## RhO2 on CdTe(001)
ML-r2SCAN results
interface energy: -0.53 J/m²

## ML WSe2 in contact with Au (110)
ML-r²SCAN+rVV10 results
unrelaxed work of separation: 0.75 J/m²

## Si0.6Ta0.34Al0.06O1.278N0.574 glass
ML-r2SCAN results
remark: a learned potential made the glass
formation energy: -2.25 eV/atom

## As10Te61Se29 glass
ML-r²SCAN+rVV10 results
remark: a learned potential made the glass
formation energy: 0.09 eV/atom

## BaPbS2 in R-3m
ML-r²SCAN+rVV10 results
bulk modulus: 54 GPa

## 22La2O3–37.8TiO2–22SiO2–18.3GeO2 glass (mol%)
ML-r2SCAN results
remark: a learned potential made the glass
static dielectric constant: 17.3

## ZnSnP2 in I-42d, Hg on Zn's site, in the growth that favours it most
ML-r²SCAN with HSE06 band edges results
remark: further charges may be stable
formation energy with Fermi level in mid gap: 0.26 eV

## Ta32CoSi7GeRh7 in P4/mmm
ML-r2SCAN results
bulk modulus: 229 GPa

## SrCoCuPbS4 in P4
ML-r2SCAN results
bulk modulus: 50.2 GPa

## Ca4Si8Pt3O26 in C2/m
ML-r2SCAN results
hole mass: 4.1 m_e

## ZnS0.4375Te0.5625/Al0.25Ga0.75As on Si0.5Ge0.5(001)
ML-HSE06 + spin-orbit coupling results
remark: this method failed a lab check
hole barrier from the first layer into the second: -0.12 eV

## Y3ScO6 in Ia-3, Ni_Sc defect
ML-HSE06 results
remark: further charges may be stable
transition level above valence band (+1/0): 0.98 eV

## Sr3(PO4)2 in R-3m, Li_Sr defect
ML-DD-RSH-CAM results
remark: further charges may be stable
transition level above valence band (0/-1): 2.00 eV

## Sc2WOs4IrB2 in P4/mbm
ML-r2SCAN results
shear modulus: 155 GPa

## ScZrIrPd in F-43m
ML-r2SCAN results
predicted band gap: 0.00 eV

## Li8Mn4Al6VWO22 in P-1
ML-r²SCAN+U+rVV10 results
shear modulus: 85 GPa